Machine-learning estimates, not calculations

formula & functional & work of interfacial separation [J m-2] \\
\hline
δ-Ni2Si(100) on top of CrB-type TaB(010) & surrogate r2SCAN+rVV10 & 5.53 \\
C49 ZrSi2(010) on top of trigonal Sb2Te(0001) & surrogate r2SCAN+rVV10 & 1.51 \\
Im-3m Na(100) on Fm-3m Ni(100) & surrogate r2SCAN+rVV10 & 1.54 \\
I4/mmm In(101) on P63/mmc Tm(10-10) & surrogate r2SCAN+rVV10 & 2.3 \\